Machine-learning estimates, not calculations

4H-SiC, pair made of substitutional vanadium on the Si site and interstitial vanadium by estimated HSE06 => binding energy (neutral defects, positive if bound) 2.12 eV